Properties predicted by machine learning for materials that may not exist:

With ML-DFT (r2SCAN), we obtain for tetragonal Y-Mg-Zn compound YMg2Zn4 (I4/mmm, #139) a G-modulus of 38.0 GPa.
With ML-DFT (r2SCAN), we obtain for orthorhombic sodium manganese tin sulfide (Na2MnSnS4) (Pmn21, #31) a bulk modulus K of 32.9 GPa.
Calculations on orthorhombic zinc aluminum nitride (Zn2AlN) (Pmm2, #25) with ML-DFT (r2SCAN) yield a heat of formation of -0.38 eV per atom.
Calculations on single-layer MoSSe (S side down) contacted by WSi2(110) with ML-r2SCAN+rVV10 yield an unrelaxed work of separation W_sep of 1.08 J/m^2.
With ML-r2SCAN+rVV10 with HSE06 band edges, we obtain for Cu(001) on CaF2(110) (fluorite structure) a ΦBn of 4.24 eV.
With ML-r2SCAN+rVV10, we obtain for melt-quenched amorphous As46Ga6Se45Si3 (remark: a learned potential made the glass) an E-modulus of 19.7 GPa.
Calculations on the junction between β-Al0.5Ga1.5O3 and β-Al0.75In0.25GaO3 grown on β-AlGaO3(−201) with an ML model of a dielectric-dependent hybrid + spin-orbit coupling (remark: this method failed a lab check) yield a conduction-band edge of β-Al0.75In0.25GaO3 above that of β-Al0.5Ga1.5O3 of 0.13 eV.
Calculations on triclinic C5H5N9Se6 (P-1, #2) with ML-r2SCAN+rVV10 yield a mh* of 4.1 m_0.
Calculations on the junction between In0.5625Al0.4375P and In0.0625Ga0.9375As grown on GaAs0.4375P0.5625(001) with ML-HSE06 + spin-orbit coupling (remark: this method failed a lab check) yield a valence-band edge of In0.5625Al0.4375P above that of In0.0625Ga0.9375As of -0.75 eV.
Calculations on monoclinic HfLaO5Sb(1 0 0) surface (C2/m, #12) with ML-r2SCAN+rVV10 yield an ionisation energy of 5.67 eV.
With ML-r2SCAN+rVV10, we obtain for BaSr2Y12Te15 (Fmm2) a bulk modulus K of 57 GPa.
Calculations on N on O's site in Bi2O2(SO4) (C2/c) (in the growth that favours it most) with ML-r2SCAN with HSE06 band edges (remark: further charges may be stable) yield a midgap formation energy of 2.52 eV.